Estimated by a model fitted to DFT

F-43m HfPdSn(100) on I41/amd ZrSiO4(100) | ML-r2SCAN+rVV10 | work per unit area to separate the interface into two free surfaces 1.36 J/m2
Sc₅Si₃(101̄0) [P6₃/mcm]/TiRu(111) [Pm3̄m] interface | ML-r2SCAN+rVV10 | work per unit area to separate the interface into two free surfaces 4.3 J/m2
SrMg(100) [Pm3̄m]/PtGeSe(010) [Pca2₁] interface | ML-r2SCAN+rVV10 (remark: this method failed a lab check: work of separation) | work per unit area to separate the interface into two free surfaces 2.04 J/m2
Al(111) [Fm3̄m]/ScGe₂(021) [Cmcm] interface | ML-r2SCAN+rVV10 | work per unit area to separate the interface into two free surfaces 1.89 J/m2
Pd₁₆S₇(110) [I4̄3m]/Ta(110) [Im3̄m] interface | ML-r2SCAN+rVV10 | work per unit area to separate the interface into two free surfaces 4.47 J/m2
W(111) [Pm3̄n]/AgBr(111) [Fm3̄m] interface | ML-r2SCAN+rVV10 (remark: this method failed a lab check: work of separation) | work per unit area to separate the interface into two free surfaces 2.1 J/m2
Be(0001) [P6₃/mmc]/Pt(110) [Fm3̄m] interface | ML-r2SCAN+rVV10 | work per unit area to separate the interface into two free surfaces 4.97 J/m2
P42/mnm CrO2(101) on P-1 HfZrO4(101) [baddeleyite (-101)] | ML-r2SCAN+rVV10 (remark: this method failed a lab check: work of separation) | work per unit area to separate the interface into two free surfaces 1.9 J/m2
Ti(0001) [P6₃/mmc]/Co(111) [Fm3̄m] interface | ML-r2SCAN+rVV10 | work per unit area to separate the interface into two free surfaces 5.24 J/m2
Rh₂P(100) [Fm3̄m]/SrMnO₃(100) [Pm3̄m] interface | ML-r2SCAN+rVV10 (remark: this method failed a lab check: work of separation) | work per unit area to separate the interface into two free surfaces 3.35 J/m2
RhF₃(011̄2) [R3̄c]/Ca₃BN₃(110) [P4/mmm] interface | ML-r2SCAN+rVV10 | work per unit area to separate the interface into two free surfaces 1.74 J/m2
TiAl(001) [P4/mmm]/BiInO₃(010) [Pna2₁] interface | ML-r2SCAN+rVV10 (remark: this method failed a lab check: work of separation) | work per unit area to separate the interface into two free surfaces 4.15 J/m2